# Predictions of a model fitted to DFT for possibly hypothetical materials (not calculations)

With an ML model of a dielectric-dependent hybrid + spin-orbit coupling, we obtain for CaZr0.25Sn0.75O3/BiLuO3 on PbSnO3(001) (remark: this method failed a lab check) a band offset CBM(BiLuO₃) − CBM(CaZr₀.₂₅Sn₀.₇₅O₃) of -0.06 eV.
With an ML model of a dielectric-dependent hybrid + spin-orbit coupling, we obtain for LaAl0.75Sc0.25O3/CaTiO3 on NaSbO3(001) (remark: this method failed a lab check) a band offset CBM(CaTiO₃) − CBM(LaAl₀.₇₅Sc₀.₂₅O₃) of -2.05 eV.
Calculations on PbHf0.75Sn0.25O3/LaLuO3 on PrScO3(001) with an ML model of a dielectric-dependent hybrid + spin-orbit coupling (remark: this method failed a lab check) yield a band offset CBM(LaLuO₃) − CBM(PbHf₀.₇₅Sn₀.₂₅O₃) of 3.16 eV.
Calculations on the YInO₃/K₀.₅Ag₀.₅TaO₃ interface (substrate: AgTaO₃(001)) with an ML model of a dielectric-dependent hybrid + spin-orbit coupling (remark: this method failed a lab check) yield a band offset CBM(K₀.₅Ag₀.₅TaO₃) − CBM(YInO₃) of -1.30 eV.
Calculations on the Sr₀.₅Pb₀.₅Zr₀.₇₅Hf₀.₂₅O₃/CaSnO₃ interface (substrate: KNbO₃(001)) with an ML model of a dielectric-dependent hybrid + spin-orbit coupling (remark: this method failed a lab check) yield a band offset CBM(CaSnO₃) − CBM(Sr₀.₅Pb₀.₅Zr₀.₇₅Hf₀.₂₅O₃) of -0.79 eV.
With an ML model of a dielectric-dependent hybrid + spin-orbit coupling, we obtain for Ba0.5Sr0.5Sn0.5Ge0.5O3/Ba0.5Sr0.5TiO3 on CaZrO3(001) (remark: this method failed a lab check) a band offset CBM(Ba₀.₅Sr₀.₅TiO₃) − CBM(Ba₀.₅Sr₀.₅Sn₀.₅Ge₀.₅O₃) of 1.02 eV.
Calculations on the Sr₀.₅Ca₀.₅SnO₃/La₀.₅Bi₀.₅AlO₃ interface (substrate: SrTi₀.₇₅Ge₀.₂₅O₃(001)) with an ML model of a dielectric-dependent hybrid + spin-orbit coupling (remark: this method failed a lab check) yield a band offset CBM(La₀.₅Bi₀.₅AlO₃) − CBM(Sr₀.₅Ca₀.₅SnO₃) of 0.18 eV.
Calculations on the La₀.₅Y₀.₅InO₃/BaSnO₃ interface (substrate: BiLuO₃(001)) with an ML model of a dielectric-dependent hybrid + spin-orbit coupling (remark: this method failed a lab check) yield a band offset CBM(BaSnO₃) − CBM(La₀.₅Y₀.₅InO₃) of -2.19 eV.
Calculations on the β-Al₀.₅In₀.₅GaO₃/β-AlIn₀.₅Ga₀.₅O₃ interface (substrate: β-AlGaO₃(2̄01)) with an ML model of a dielectric-dependent hybrid + spin-orbit coupling (remark: this method failed a lab check) yield a band offset CBM(β-AlIn₀.₅Ga₀.₅O₃) − CBM(β-Al₀.₅In₀.₅GaO₃) of 0.19 eV.
With an ML model of a dielectric-dependent hybrid + spin-orbit coupling, we obtain for AgNbO3/KTa0.5Nb0.5O3 on KNbO3(001) (remark: this method failed a lab check) a band offset CBM(KTa₀.₅Nb₀.₅O₃) − CBM(AgNbO₃) of 0.27 eV.
Calculations on LaScO3/KTaO3 on La0.5Bi0.5InO3(001) with an ML model of a dielectric-dependent hybrid + spin-orbit coupling (remark: this method failed a lab check) yield a band offset CBM(KTaO₃) − CBM(LaScO₃) of -2.46 eV.
With an ML model of a dielectric-dependent hybrid + spin-orbit coupling, we obtain for the Ba₀.₅Pb₀.₅HfO₃/Ba₀.₅Ca₀.₅Zr₀.₂₅Hf₀.₇₅O₃ interface (substrate: NdScO₃(001)) (remark: this method failed a lab check) a band offset CBM(Ba₀.₅Ca₀.₅Zr₀.₂₅Hf₀.₇₅O₃) − CBM(Ba₀.₅Pb₀.₅HfO₃) of 0.91 eV.
With an ML model of a dielectric-dependent hybrid + spin-orbit coupling, we obtain for the PbSnO₃/LaGaO₃ interface (substrate: GdAlO₃(001)) (remark: this method failed a lab check) a band offset CBM(LaGaO₃) − CBM(PbSnO₃) of 1.88 eV.
With an ML model of a dielectric-dependent hybrid + spin-orbit coupling, we obtain for β-Al1.25In0.25Ga0.5O3/β-Al0.5In0.25Ga1.25O3 on β-Ga2O3(−201) (remark: this method failed a lab check) a band offset CBM(β-Al₀.₅In₀.₂₅Ga₁.₂₅O₃) − CBM(β-Al₁.₂₅In₀.₂₅Ga₀.₅O₃) of -0.49 eV.
Calculations on SrZrO3/K0.5Ag0.5Ta0.75Sb0.25O3 on KSbO3(001) with an ML model of a dielectric-dependent hybrid + spin-orbit coupling (remark: this method failed a lab check) yield a band offset CBM(K₀.₅Ag₀.₅Ta₀.₇₅Sb₀.₂₅O₃) − CBM(SrZrO₃) of -1.65 eV.
With an ML model of a dielectric-dependent hybrid + spin-orbit coupling, we obtain for the CaTi₀.₅Ge₀.₅O₃/Ca₀.₅Pb₀.₅Sn₀.₅Ti₀.₅O₃ interface (substrate: Ba₀.₅Pb₀.₅TiO₃(001)) (remark: this method failed a lab check) a band offset CBM(Ca₀.₅Pb₀.₅Sn₀.₅Ti₀.₅O₃) − CBM(CaTi₀.₅Ge₀.₅O₃) of -0.02 eV.